monoclinic La4Cu4Ni3Bi13 (#15)
functional: ML-DFT-r2SCAN
reflectivity at 650 nm: 57.7 %